Surrogate-model predictions for materials that may not exist:

When Sr<sub>2</sub>AlAsO<sub>6</sub> in Fm-3m is calculated with ML-r2SCAN+U, the static dielectric constant is 15.8.
When B in Ta at 500 K is calculated with ML-r2SCAN meta-GGA, the intergranular segregation free energy is -2.65 eV.
We ran ML-r2SCAN+rVV10 with HSE06 band edges on the TiO<sub>2</sub>(110) (P4<sub>2</sub>/mnm)/trigonal La<sub>2</sub>O<sub>3</sub>(0001) heterojunction and found that its valence band step from La<sub>2</sub>O<sub>3</sub> to TiO<sub>2</sub> is -0.51 eV.
When a (10-11)-oriented surface of Ba<sub>2</sub>CeO<sub>4</sub> (barium cerium oxide) in P-62m (from the bulk band edges) is calculated with ML-r2SCAN meta-GGA, the ionization potential is 4.09 eV.
We ran ML-r2SCAN meta-GGA on La2Ir2Zn15 in R-3m and found that its free-carrier plasma frequency is 3.22 eV.
When MgCd<sub>3</sub>S<sub>4</sub> (magnesium cadmium sulfide) in Pmn2<sub>1</sub> (temperature: 300) is calculated with ML-r2SCAN+rVV10, the isotropic average of the lattice thermal conductivity tensor at 300 K without isotopic disorder (phonon Boltzmann equation, r2SCAN meta-GGA) is 6.2 W m-1 K-1.
When AuBa on an a-HfO<sub>2</sub> substrate, with 2 interfacial O atoms per nm² is calculated with ML-r2SCAN meta-GGA (remark: a learned potential made the glass), the rigid work of separation is 2.32 J/m².
When Cr2FeGa2MoO12 in P21/c is calculated with ML-r2SCAN+U, the m<sub>e</sub>* is 5.1 mₑ.
When the (20-1) surface of BiIn8Mg4Ge4Te15 in Cm is calculated with ML-r2SCAN meta-GGA, the γ<sub>surf</sub> is 0.23 J/m².
When a neutral iron monovacancy in Ti<sub>5</sub>FeIr<sub>4</sub> intermetallic in P4/mmm (Fe-rich limit) is calculated with ML-r2SCAN meta-GGA, the E<sub>form</sub> is 0.85 eV.
We ran ML-r2SCAN meta-GGA on Ba2Hf2Ti36Bi10Sb3 in C2/m and found that its ΔE<sub>f</sub> is -0.31 eV/atom.
When substitutional lithium on the cadmium site in tricadmium silicate in P4/nmm is calculated with ML-r2SCAN with HSE06 band edges (remark: further charges may be stable), the acceptor ionization energy (0/1-) is 1.01 eV.
We ran ML-r2SCAN with HSE06 band edges on substitutional lithium on the magnesium site in Mg<sub>6</sub>Te<sub>6</sub>S<sub>2</sub>O<sub>25</sub> in C2/c (remark: further charges may be stable) and found that its acceptor ionization energy (0/1-) is 1.27 eV.
When C<sub>16</sub>F<sub>18</sub>Cl<sub>4</sub>O<sub>2</sub> in P-1 is calculated with ML-r2SCAN+rVV10, the predicted band-gap energy is 2.88 eV.
When a film of ZnO(11-20) on SrCN<sub>2</sub>(01-12) is calculated with ML-r2SCAN+rVV10 (remark: this method failed a lab check), the ideal work of separation is 0.93 J/m².
When crystalline Fe3Ti on amorphous Al2O3 with 2 O/nm² between them is calculated with ML-r2SCAN meta-GGA (remark: a learned potential made the glass; this method failed a lab check), the WF_eff is 4.23 eV.